# Approximate values from a learned model for materials that may not exist (not first-principles results)

Fr4Cu3F10 in C2/m by ML-r2SCAN -> ZPE 35.4 meV atom⁻¹
P-6m2 WC(10-11)/R-3m Al4C3(0001) interface by ML-r2SCAN+rVV10 -> shortest distance across the interface 2.12 Å
Ca3Rh2Ge4 in C2/m by ML-r2SCAN -> mean imaginary part of the interband dielectric function from 800 to 2500 nm 25.6
SrAu2S2 in I41/amd by ML-r2SCAN+rVV10 shifted to the HSE06 gap -> threshold energy for direct absorption of 10 per micrometer 3.12 eV